Machine-learning estimates, not calculations

Ca (001)/MgO (110) (rock salt structure) / ML-r2SCAN+rVV10 (remark: this method failed a lab check: a work of adhesion's change between two substrates) / work of separation: 1.68 J/m²
CsCl-type HoHg (100) covered by cubic LaZn (110) / ML-r2SCAN+rVV10 / work of separation: 2.18 J/m²
antifluorite Li2O (111) covered by tetragonal AgGaS2 (110) / ML-r2SCAN+rVV10 / work of separation: 0.28 J/m²
Hf (0001)/ReB2 (11−20) (rhenium diboride structure) / ML-r2SCAN+rVV10 (remark: this method has passed no lab check, and failed one on pairs that react) / work of separation: 5.36 J/m²
Ir (001)/LiCl (110) (rock salt structure) / ML-r2SCAN+rVV10 (remark: this method failed a lab check: a work of adhesion's change between two substrates) / work of separation: 0.71 J/m²
hexagonal InGaO3 (11-20) covered by orthorhombic IrSi (010) / ML-r2SCAN+rVV10 (remark: this method failed a lab check: work of separation) / work of separation: 2.46 J/m²
C2/m Lu2Si2O7(110) on I-42d CuInSe2(101) / ML-r2SCAN+rVV10 / work of separation: 0.4 J/m²
cubic LaRu2 (110) covered by orthorhombic V6Si5 (011) / ML-r2SCAN+rVV10 / work of separation: 4.23 J/m²